Properties predicted by machine learning for real and hypothetical materials (not calculations)

MnW on amorphous Al2O3 by ML-r2SCAN (remark: a learned potential made the glass) -> unrelaxed Wad 2.53 J m⁻²
(101̄2) HfNiSb₂ surface (P3̄m1) by ML-r2SCAN -> E_surf 0.91 J m⁻²
Y₂Ir₄Sn₃Al (P4̄m2) by ML-r2SCAN -> predicted band gap 0.00 eV
(111) Nb₁₆Sn₄BiB₇S₄ surface (P2/m) by ML-vdW-DF-cx -> work function φ 4.19 eV
manganese (I4̄3m), single tellurium impurity atom by ML-r2SCAN -> solution energy relative to the elemental solute 0.14 eV
bilayer MgB₂Se₆ by ML-r2SCAN+rVV10 (remark: this method failed a lab check) -> interfacial work of separation 0.264 J m⁻²
Ba3Zr2O7 (I4/mmm), N on O's site by ML-r2SCAN with HSE06 band edges (remark: further charges may be stable) -> (-/0) level relative to the valence band maximum 1.92 eV
glassy BaO–Ga₂O₃–SrO–ZnO (65.9 mol% BaO, 15.6 mol% Ga₂O₃, 10.4 mol% SrO, 8.1 mol% ZnO) by ML-r2SCAN (remark: a learned potential made the glass) -> static relative permittivity εr 15.3
non-crystalline Ni₅₆Ta₂₆Zr₇P₁₁ (at.%) by ML-r2SCAN (remark: a learned potential made the glass) -> mass density ρm 11.15 g/cc
InTi₂O₅ (C2/m) by ML-r2SCAN0 (remark: without LO-TO splitting) -> highest-frequency Γ mode without LO–TO splitting 871 1/cm
TbBeSiH (P4/nmm) by ML-r2SCAN (remark: 4f levels left out) -> predicted band gap 0.00 eV
C₃₅H₄ (P1̄) by ML-r2SCAN+rVV10 -> predicted band gap 0.00 eV
amorphous Sb23Te46Se31 by ML-r2SCAN+rVV10 (remark: a learned potential made the glass) -> E_form -0.02 eV/atom
Ba₂CaWN₄ (Fddd), N interstitial (Nᵢ) by ML-r2SCAN with HSE06 band edges (remark: further charges may be stable) -> (0/+) level relative to the valence band maximum 0.86 eV
In₀.₅₆₂₅Ga₀.₄₃₇₅As₀.₂₅P₀.₇₅/In₀.₅Al₀.₁₂₅Ga₀.₃₇₅As, pseudomorphic on InAs₀.₅₆₂₅P₀.₄₃₇₅(001) by ML-HSE06 + spin-orbit coupling (remark: this method failed a lab check) -> valence-band edge of the first layer above that of the second layer -0.10 eV
cubic SrF₂(111) contacted by cubic TmTl(100) by ML-r2SCAN+rVV10 with HSE06 band edges (remark: this method failed a lab check; 4f levels left out) -> Ec − EF at the interface 1.09 eV